Estimates for ideal, clean interfaces

According to ML-r2SCAN+rVV10, the AgScO₂(0001) (R3̄m)/KLaS₂(0001) (R3̄m) interface has a work per unit area to separate the interface into two free surfaces of 1.67 J m-2. At the ML-r2SCAN+rVV10 level, the MgCu₂(100) (Fd3̄m)/Nb₅Si₃(100) (I4/mcm) interface shows a work per unit area to separate the interface into two free surfaces of 3.2 J m-2. At the ML-r2SCAN+rVV10 level, the CoGa(110) (Pm3̄m)/SrIn₂P₂(0001) (P6₃/mmc) interface (remark: this method failed a lab check: work of separation) shows a work per unit area to separate the interface into two free surfaces of 2.12 J m-2. At the ML-r2SCAN+rVV10 level, corundum-structured Al₂O₃(0001) covered by Tl(0001) (remark: this method failed a lab check: a work of adhesion's change between two substrates) shows a reversible work per unit area to separate the interface into two free surfaces of 0.64 J m-2.